Machine-learning estimates, not calculations

P6/mmm MgB2(10-11) on Pm-3m MgPd(110) | ML-estimated r2SCAN+rVV10 | work of separation W_sep 2.45 J/m^2
Pnma Cr3C2(100) on Ibam SiS2(010) | ML-estimated r2SCAN+rVV10 (remark: this method failed a lab check: work of separation) | work of separation W_sep 1.56 J/m^2
Fm-3m LuS(100) on Pm-3m Ti3AlN(100) | ML-estimated r2SCAN+rVV10 | work of separation W_sep 1.55 J/m^2
Fm-3m HfO2(111) on I4/mmm Cs2HgO2(001) | ML-estimated r2SCAN+rVV10 | work of separation W_sep 0.3 J/m^2
Pnma NaMgF3(001) on P21/c LaTaO4(100) | ML-estimated r2SCAN+rVV10 | work of separation W_sep 0.99 J/m^2
F-43m AlP(111)A on Fm-3m Li2S(111) | ML-estimated r2SCAN+rVV10 | work of separation W_sep 1.15 J/m^2
P6/mmm YSi2(10-10) on P63/mmc WSe2(0001) | ML-estimated r2SCAN+rVV10 (remark: this method failed a lab check: work of separation) | work of separation W_sep 0.33 J/m^2
P-3m1 Ta2C(10-10) on Pmmn Ag3Sn(001) | ML-estimated r2SCAN+rVV10 | work of separation W_sep 3.44 J/m^2
Pm-3n Mo3Ga(110) on Fm-3m Pd(100) | ML-estimated r2SCAN+rVV10 | work of separation W_sep 4.78 J/m^2
I4/mmm WSi2(001) on I4/m Nb4N5(001) | ML-estimated r2SCAN+rVV10 | work of separation W_sep 2.15 J/m^2
P63/mmc Pt2B(0001) on R-3m Sb(0001) | ML-estimated r2SCAN+rVV10 | work of separation W_sep 1.67 J/m^2
P4/mmm CoPt(101) on R-3c ScBO3(10-11) | ML-estimated r2SCAN+rVV10 (remark: this method failed a lab check: work of separation) | work of separation W_sep 0.61 J/m^2
P6/mmm TiB2(0001) on I-42d CuAlTe2(103) | ML-estimated r2SCAN+rVV10 (remark: this method failed a lab check: work of separation) | work of separation W_sep 2.9 J/m^2
Immm V3B4(001) on Im-3m Li(111) | ML-estimated r2SCAN+rVV10 | work of separation W_sep 2.25 J/m^2
Pnma HfSi(210) on Fd-3m LaNi2(100) | ML-estimated r2SCAN+rVV10 | work of separation W_sep 3.04 J/m^2
Pnma Ir3Si4(100) on P63/mmc Ru(0001) | ML-estimated r2SCAN+rVV10 | work of separation W_sep 4.16 J/m^2
Im-3m Ta(110) on Pnna BiTaO4(010) | ML-estimated r2SCAN+rVV10 (remark: this method failed a lab check: work of separation) | work of separation W_sep 1.79 J/m^2
I41/a BaMoO4(001) on Pm-3m KTaO3(110) | ML-estimated r2SCAN+rVV10 | work of separation W_sep 0.82 J/m^2
Pm-3m ScRh3(100) on Fd-3m LaPt2(100) | ML-estimated r2SCAN+rVV10 | work of separation W_sep 3.83 J/m^2
Cmcm CrB(010) on Pm-3m TiRe(100) | ML-estimated r2SCAN+rVV10 | work of separation W_sep 5.72 J/m^2
P63/mmc Nb2GaC(0001) on Pm-3m TbHg(111) | ML-estimated r2SCAN+rVV10 | work of separation W_sep 3.33 J/m^2
Fm-3m LiCl(100) on Pmc21 InGaN2(100) [wurtzite (11-20)] | ML-estimated r2SCAN+rVV10 | work of separation W_sep 0.6 J/m^2
R-3m KYS2(10-11) on R-3m RbHoSe2(0001) | ML-estimated r2SCAN+rVV10 | work of separation W_sep 0.64 J/m^2
I4/mmm In(101) on R-3m NaInS2(10-14) | ML-estimated r2SCAN+rVV10 (remark: this method failed a lab check: work of separation) | work of separation W_sep 0.51 J/m^2
R-3m PtCoO2(01-12) on P-3m1 Tm2O2S(0001) | ML-estimated r2SCAN+rVV10 (remark: this method failed a lab check: work of separation) | work of separation W_sep 1.74 J/m^2
Cmcm SnSe(010) on F-43m CdTe(100) | ML-estimated r2SCAN+rVV10 | work of separation W_sep 0.39 J/m^2
Im-3m Nb(110) on Pm-3n Nb3Te(110) | ML-estimated r2SCAN+rVV10 | work of separation W_sep 4.42 J/m^2
P42/mnm ZnF2(101) on R-3m Cs2O(0001) | ML-estimated r2SCAN+rVV10 | work of separation W_sep 0.5 J/m^2
Pnma CaTiO3(001) on F-43m GaSb(110) | ML-estimated r2SCAN+rVV10 | work of separation W_sep 0.39 J/m^2
Im-3m Li(110) on Im-3m Ir3Ge7(100) | ML-estimated r2SCAN+rVV10 | work of separation W_sep 2.23 J/m^2
Cmc21 K2Se3(010) on P4/nmm WO3(001) | ML-estimated r2SCAN+rVV10 | work of separation W_sep 0.55 J/m^2
Ta(110) on LaB6(111) (calcium hexaboride structure) | ML-estimated r2SCAN+rVV10 (remark: this method has passed no lab check, and failed one on pairs that react) | work of separation W_sep 3.81 J/m^2